Machine-learning estimates, not calculations

At the ML-estimated HSE06 level, Ga on Mo's site next to Ta on Mo's site in bulk 2H-MoS2 shows a binding energy (positive if they attract) (Ga_Mo(-2) + Ta_Mo(-1) → Ga_Mo–Ta_Mo(-3)) of -0.84 eV.